Properties predicted by machine learning (not calculations)

Ti2Fe3Ni3Rh2 in Cm was studied in ML-GGA-PBEsol, where its predicted band-gap energy equals 0.00 eV. SrY2Te2Se2 in R-3m, no. 166 was studied in ML-r²SCAN, where its predicted band-gap energy equals 1.83 eV.